Approximate values from a learned model (not first-principles results)

ML-r²SCAN predicts that LuRu2 (space group Fd-3m) has a room-temperature resistivity of 57 uOhm cm.
ML-r²SCAN gives hexagonal Mo2Os2N (space group P6_3/mmc, no. 194) a room-temperature resistivity of 17.4 uOhm cm.
ML-PBEsol+SOC predicts that cubic YHg2Pt3Rh12 (space group P-43m, no. 215) has a room-temperature resistivity of 33.3 uOhm cm.
ML-PBEsol+SOC gives orthorhombic Ta5Cr2Mo4 (space group Pbcm, no. 57) a room-temperature resistivity of 19.3 uOhm cm.
ML-r²SCAN gives orthorhombic PrAg5Hg2 (space group Immm, no. 71) a room-temperature resistivity of 18.0 uOhm cm.
ML-GGA-PBEsol gives cubic TiCuRe2 (space group Fm-3m, no. 225) a room-temperature resistivity of 22.1 uOhm cm.
ML-r²SCAN predicts that hexagonal AlZr4N3 (space group P6_3/mmc, no. 194) has a room-temperature resistivity of 58 uOhm cm.
ML-r²SCAN predicts that K7LiTi (space group P-6m2) has a room-temperature resistivity of 20.3 uOhm cm.
ML-r²SCAN predicts that orthorhombic Pr2MnN3 (space group Immm, no. 71) has a room-temperature resistivity of 74 uOhm cm.
ML-r²SCAN predicts that orthorhombic La3Cu4Sn2Ge2 (space group Immm, no. 71) has a room-temperature resistivity of 32.0 uOhm cm.
ML-GGA-PBEsol predicts that Li2CuAs8Ir7 (space group C2) has a room-temperature resistivity of 71 uOhm cm.
ML-r²SCAN gives V4FeOs (space group Cmmm) a room-temperature resistivity of 12.6 uOhm cm.
ML-r²SCAN gives monoclinic Ca8CuN2 (space group C2/m, no. 12) a room-temperature resistivity of 22.4 uOhm cm.
ML-PBEsol+SOC gives Fe3Pd16Au3 (space group I4mm) a room-temperature resistivity of 8.4 uOhm cm.
ML-r²SCAN gives hexagonal ErPtAs (space group P6_3/mmc, no. 194) a room-temperature resistivity of 44.6 uOhm cm.
ML-PBEsol+SOC gives tetragonal PrTh4N5 (space group I4/m, no. 87) a room-temperature resistivity of 17.2 uOhm cm.
ML-r²SCAN gives trigonal Ti6ON2 (space group P-31m, no. 162) a room-temperature resistivity of 55 uOhm cm.
ML-r²SCAN gives monoclinic Nb8AlF4 (space group C2/m, no. 12) a room-temperature resistivity of 99 uOhm cm.
ML-GGA-PBEsol gives Ti3Se4 (space group P63/m) a room-temperature resistivity of 85 uOhm cm.
ML-GGA-PBEsol gives Co4GeSi3 (space group Pm) a room-temperature resistivity of 18.4 uOhm cm.
ML-r²SCAN gives Sc5HgGa8 (space group P-6m2) a room-temperature resistivity of 44.6 uOhm cm.
ML-r²SCAN predicts that monoclinic Hf4Mn2Zn2CuNi6 (space group C2/m, no. 12) has a room-temperature resistivity of 66 uOhm cm.
ML-r²SCAN predicts that cubic Ti3NbC4 (space group Pm-3m, no. 221) has a room-temperature resistivity of 16.0 uOhm cm.
ML-r²SCAN predicts that Rh2Ni3Si (space group R-3m) has a room-temperature resistivity of 18.4 uOhm cm.
ML-PBEsol+SOC predicts that tetragonal Hf2PdSb3 (space group P-4m2, no. 115) has a room-temperature resistivity of 43.7 uOhm cm.
ML-r²SCAN predicts that orthorhombic Rh2Ga (space group Pnma, no. 62) has a room-temperature resistivity of 49 uOhm cm.
ML-GGA-PBEsol gives orthorhombic InTe3 (space group Cmcm, no. 63) a room-temperature resistivity of 29.3 uOhm cm.
ML-r²SCAN predicts that tetragonal Ba3Fe13Co26 (space group P4bm, no. 100) has a room-temperature resistivity of 19.4 uOhm cm.
ML-r²SCAN predicts that orthorhombic Zn2PdPt (space group Cmmm, no. 65) has a room-temperature resistivity of 4.36 uOhm cm.
ML-GGA-PBEsol gives tetragonal Sc5PSe4 (space group I4/m, no. 87) a room-temperature resistivity of 31.8 uOhm cm.
ML-r²SCAN predicts that cubic AsPdSe (space group P2_13, no. 198) has a room-temperature resistivity of 42.6 uOhm cm.
ML-r²SCAN gives orthorhombic LuPt2Cu2Al (space group Cmmm, no. 65) a room-temperature resistivity of 11.6 uOhm cm.